Approximate values from a learned model for possibly hypothetical materials.

With ML-r2SCAN meta-GGA, we obtain for Cu2Ti2SnO8 (space group C2/m, No. 12) (remark: without LO-TO splitting) a maximum zone-center phonon frequency (no LO-TO splitting) of 717 cm^-1.
With ML-r²SCAN+U, we obtain for K2V2Ni3F16 (space group I-42d, No. 122) (remark: without LO-TO splitting) a maximum zone-center phonon frequency (no LO-TO splitting) of 661 cm^-1.
Calculations on MnRhO4 (space group P-42_1m, No. 113) with ML-r²SCAN+U (remark: without LO-TO splitting) yield a maximum zone-center phonon frequency (no LO-TO splitting) of 736 cm^-1.
Calculations on La2O3 (space group Ia-3) with ML-r2SCAN meta-GGA (remark: without LO-TO splitting) yield a maximum zone-center phonon frequency (no LO-TO splitting) of 513 cm^-1.
Calculations on ordered Zr0.6Ti0.4P2Ru (space group P3m1, No. 156) with ML-r2SCAN meta-GGA (remark: without LO-TO splitting) yield a maximum zone-center phonon frequency (no LO-TO splitting) of 434 cm^-1.
With ML-r²SCANh, we obtain for V3Zn3Cu3Si6O22 (space group P1, No. 1) (remark: without LO-TO splitting) a maximum zone-center phonon frequency (no LO-TO splitting) of 1095 cm^-1.
Calculations on Mg2PbWO6 (space group R3, No. 146) with ML-r²SCAN+U (remark: without LO-TO splitting) yield a maximum zone-center phonon frequency (no LO-TO splitting) of 820 cm^-1.
Calculations on InGaSnO5 (space group P2/m, No. 10) with ML-HSE06 hybrid DFT (remark: without LO-TO splitting) yield a maximum zone-center phonon frequency (no LO-TO splitting) of 776 cm^-1.
With ML-r2SCAN meta-GGA, we obtain for Sr3Be4Si4Ga4O21 (space group Pc) (remark: without LO-TO splitting) a maximum zone-center phonon frequency (no LO-TO splitting) of 1085 cm^-1.
Calculations on Sr3InRhO6 (space group R-3c, No. 167) with ML-r2SCAN meta-GGA (remark: without LO-TO splitting) yield a maximum zone-center phonon frequency (no LO-TO splitting) of 589 cm^-1.
With ML-r²SCANh, we obtain for MgIn2SnO6 (space group I222) (remark: without LO-TO splitting) a maximum zone-center phonon frequency (no LO-TO splitting) of 682 cm^-1.
With ML-r2SCAN meta-GGA, we obtain for AgSbSeO6 (space group P-31c) (remark: without LO-TO splitting) a maximum zone-center phonon frequency (no LO-TO splitting) of 682 cm^-1.
With ML-r2SCAN meta-GGA, we obtain for Sr2CaIn2CuF14 (space group P2, No. 3) (remark: without LO-TO splitting) a maximum zone-center phonon frequency (no LO-TO splitting) of 536 cm^-1.
Calculations on HfURu2I12 (space group R-3c, No. 167) with ML-r²SCAN+rVV10 (remark: without LO-TO splitting) yield a maximum zone-center phonon frequency (no LO-TO splitting) of 197 cm^-1.
With ML-r2SCAN meta-GGA, we obtain for CaTi(BO3)2 (space group R-3, No. 148) (remark: without LO-TO splitting) a maximum zone-center phonon frequency (no LO-TO splitting) of 1221 cm^-1.
Calculations on Rb2GdF5 (space group Pnma, No. 62) with ML-r2SCAN meta-GGA (remark: without LO-TO splitting) yield a maximum zone-center phonon frequency (no LO-TO splitting) of 438 cm^-1.
With ML-r2SCAN meta-GGA, we obtain for HfTa(PO4)3 (space group R3c, No. 161) (remark: without LO-TO splitting) a maximum zone-center phonon frequency (no LO-TO splitting) of 1297 cm^-1.
Calculations on Co2In2O7 (space group I41/amd) with ML-r²SCAN+U (remark: without LO-TO splitting) yield a maximum zone-center phonon frequency (no LO-TO splitting) of 728 cm^-1.
Calculations on SrO2·8H2O (space group P2/c, No. 13) with ML-PBE0 (remark: without LO-TO splitting) yield a maximum zone-center phonon frequency (no LO-TO splitting) of 3775 cm^-1.
Calculations on CuAs2AlP4 (space group I-42m, No. 121) with ML-HSE06+D3 (remark: without LO-TO splitting) yield a maximum zone-center phonon frequency (no LO-TO splitting) of 470 cm^-1.
Calculations on Na2AgTiF6 (space group P2_1/c, No. 14) with ML-r²SCAN+U (remark: without LO-TO splitting) yield a maximum zone-center phonon frequency (no LO-TO splitting) of 535 cm^-1.
With ML-r2SCAN meta-GGA, we obtain for MnZn3(CO3)4 (space group C2) (remark: without LO-TO splitting) a maximum zone-center phonon frequency (no LO-TO splitting) of 1507 cm^-1.
With ML-r²SCAN+U, we obtain for Mn3Fe3Te2O16 (space group P1, No. 1) (remark: without LO-TO splitting) a maximum zone-center phonon frequency (no LO-TO splitting) of 764 cm^-1.
Calculations on CaBi2O4 (space group Pnma) with ML-r2SCAN meta-GGA (remark: without LO-TO splitting) yield a maximum zone-center phonon frequency (no LO-TO splitting) of 585 cm^-1.